Source of all values: a machine-learned model estimating the named method's output, not calculations or measurements. Some random noise has been added.

When Te substituting for Si at the plane of contact between Ta (bcc) and Si(110) (remark: an idealized interface) is treated with ML-r2SCAN, the minimum segregation energy (interface minus semiconductor interior, at the most favourable site) is -1.9 eV.
Result for La on Ge(111) with the Al-on-Ge substitution at the interface (remark: an idealized interface), ML-r2SCAN level, interface segregation energy: -1.2 eV.
Applied to a single vanadium interstitial at the buried interface of ZrIr3-covered SiGe(001) (remark: an idealized interface), ML-r2SCAN gives the segregation energy as -2.2 eV.
For the Sn-on-Si substitution at the interface of VH2 (relaxed from COD 1538936) on Si(001) (remark: an idealized interface), ML-r2SCAN gives the dopant segregation energy as about -0.06 eV.
The value we adopt for the ML-r2SCAN segregation energy (negative when the best interface site is more stable than a site inside the semiconductor) of As substituting for Si at the ScSi/SiGe(110) interface (remark: an idealized interface) is -1.7 eV.
The interfacial segregation energy (energy at the preferred interface site, taking the semiconductor interior as zero) obtained with ML-r2SCAN for substitutional Si placed at the W (bcc)-on-Ge(110) interface (remark: an idealized interface) is about 0.1 eV.
The ML-r2SCAN result for the interfacial dopant segregation energy of an interstitial Mn atom in the interfacial region of Gd3Si5 (AlB2 type with ordered vacancies)/SiGe(001) (remark: an idealized interface) is -3.0 eV.
The ML-r2SCAN number for the dopant segregation energy of the Ti interstitial at the interface of Si(110) with an overlayer of YGe (remark: an idealized interface) is -2.05 eV.
The value we adopt for the ML-r2SCAN segregation energy per atom (most stable interface position minus a position inside the semiconductor) of a single S atom replacing Ge sitting between the Mo3Si film and the Ge(110) surface (remark: an idealized interface) is about -3.4 eV.
This section concerns an interstitial Sc atom located at the SiGe3(001)/amorphous SiO2 boundary (remark: an idealized interface; a learned potential made the glass), whose solute segregation energy (energy with the dopant at its preferred interface site less that with it in the semiconductor) in ML-r2SCAN is -4.0 eV.
Turning to one Li atom in an interstitial position at the junction of Ni2Ga3 (relaxed from COD 7221118) and Si(110) (remark: an idealized interface), the ML-r2SCAN bulk-to-interface transfer energy (dopant energy at the best interface site minus that in the semiconductor) amounts to about -0.91 eV.
With the ML-r2SCAN functional, the segregation energy (dopant energy at the best interface site minus that inside the semiconductor) for TiN on Ge(110) with an extra N atom between lattice sites at the interface (remark: an idealized interface) works out to -2.92 eV.
System: a substitutional Mg atom sitting between the Ir film and the Si(110) surface (remark: an idealized interface); functional: ML-r2SCAN; bulk-to-interface segregation energy: -3.67 eV.
For the bulk-to-interface transfer energy (dopant energy at the best interface site minus that in the semiconductor) of a single Co interstitial sitting between the Ga film and the Ge(001) surface (remark: an idealized interface), ML-r2SCAN yields -1.60 eV.
At the ML-r2SCAN level, the energy of segregation (dopant at the optimal interface site minus dopant in the semiconductor) for the amorphous Ti0.8B0.2O1.63N0.18/SiGe(001) interface with the Fe interstitial (remark: an idealized interface; a learned potential made the glass) is -0.39 eV.
Checked the ML-r2SCAN segregation energy for N substituting for Ge at the PtIn2/Ge(110) interface (remark: an idealized interface) and got -2.2 eV.
According to ML-r2SCAN, the segregation energy for one Al atom in place of a host Si atom at the PdTe/Si(111) interface (remark: an idealized interface) equals -2.10 eV.
